Predictions of a model fitted to DFT for real and hypothetical materials (not first-principles results).

[ML-r2SCAN] Ba1 Lu2 O10 Ti3 in Cmcm: energy separation ΔE to the next valence band = 0.00 eV
[ML-r²SCAN+rVV10] rhombohedral YOF(0001) on top of orthorhombic Ag2BaSnSe4(001): interfacial dipole shift = -0.3 eV